Estimated by a model fitted to DFT

## 2H-WSe2, La-O pair (La_W–O_i)
ML-predicted HSE06 results
remark: shallow levels aren't counted
transition level below conduction band (0/-1): 0.95 eV

## wurtzite BeO in P63mc, As on O's site next to Nb on Be's site
estimated HSE06 results
binding energy (positive if they attract) (As_O(+2) + Nb_Be(+3) → As_O–Nb_Be(+5)): -1.86 eV

## wurtzite GaN, Ta-Y pair (Ta_Ga–Y_Ga)
ML-predicted HSE06 results
remark: shallow levels aren't counted
transition level above valence band (+2/+1): 2.48 eV

## h-BN in P63/mmc, Zr on B's site next to interstitial Be
ML-predicted HSE06 results
binding energy (positive if they attract) (Zr_B(+1) + Be_i(0) → Zr_B–Be_i(+1)): 2.5 eV

## zinc blende GaAs, Ga-Nb pair (Ga_As–Nb_Ga)
ML-HSE06 results
binding energy (positive if they attract) (between neutral defects): 1.87 eV

## monoclinic ZrO2 in P2_1/c, monoclinic, Ag-Ga pair (Ag_Zr–Ga_Zr)
ML-estimated HSE06 results
binding energy (positive if they attract) (Fermi level at the host's own trapped hole's level): 0.67 eV

## α-Al2O3, B-Cu pair (B_Al–Cu_i)
estimated HSE06 results
binding energy (positive if they attract) (B_Al(0) + Cu_i(+1) → B_Al–Cu_i(+1)): 0.94 eV

## HfO2 in Pca21, B on Hf's site next to Si on Hf's site
ML-predicted HSE06 results
binding energy (positive if they attract) (Fermi level at the host's own trapped hole's level): 0.88 eV